Surrogate-model predictions for known or invented materials (not simulated directly).

F-43m GaAs(110) on P63/mmc MoTe2(0001) / ML-r²SCAN+rVV10 with HSE06 band edges / conduction band offset ΔEc (positive if lower in MoTe₂): 0.07 eV
MoOS in P6₃mc, hexagonal / ML-DFT-r2SCAN / r2SCAN gap without SOC: 1.07 eV
AgHgPSe₄ in Pc, monoclinic / ML-DFT-r2SCAN / maximum thickness-shear electromechanical coupling coefficient k²: 3.2 %
IrPtGe₂ in I4̄m2, tetragonal / ML-DFT-r2SCAN / reflectance at a wavelength of 450 nm: 49.0 %
Sr₅La₂O₈ in Iba2, orthorhombic / ML-DFT-r2SCAN / electronic polarizability: 30.6 Å³ per formula unit
Sr₂Cu₂TePoF₂ in P4mm, tetragonal / ML-DFT-r2SCAN / Pugh ratio (K/G): 2.35
Ti₁₄H₃₈N₄NiS₁₀ in P1̄, triclinic / ML-r²SCAN+rVV10 shifted to the HSE06 gap / birefringence in the long-wavelength limit: 0.48
Co2BeB2 in P4/mbm / ML-DFT-r2SCAN / density of states at the Fermi level: 0.295 per eV per atom
Rb₂In₂Al₂P₄O₁₆(OH)₂ in P1̄, triclinic / ML-DFT-r2SCAN / volume: 12.5 Å³ per atom
C₂₀H₂₀Br₄O₈ in P1̄, triclinic / ML-r²SCAN+rVV10 shifted to the HSE06 gap / zero-frequency electronic refractive index: 1.78
C8H2O4Br4 in C2/m / ML-r²SCAN+SOC / SOC-induced conduction-band spin splitting: 0.0 meV
ZnAuAl₂Te₄ in I4̄, tetragonal / ML-r²SCAN+rVV10 and r²SCAN / magnitude of dh: 0.00 pC/N